Calculated results with some random noise added

According to approximate HSE, the La-Mg pair (La_Hf–Mg_Hf) in o-HfO2 (space group Pca2_1, #29) (remark: the host may rearrange around Mg_Hf(+1)) has an Eb ((La_Hf–Mg_Hf)^× from La_Hf′ + Mg_Hf^•, energy released on pairing) of 1.21 eV.